Output of a DFT surrogate (not simulated directly):

Calculations on Hf2Sc4Y2N [I4/mmm] with ML-DFT (r2SCAN) yield an energy of cohesion of 5.03 eV atom⁻¹.
With ML-r²SCAN, against HSE06's band edges, we obtain for the Sn_C defect in diamond (carbon) a depth ΔE of the deepest defect level from the closer of E_c and E_v of 1.26 eV.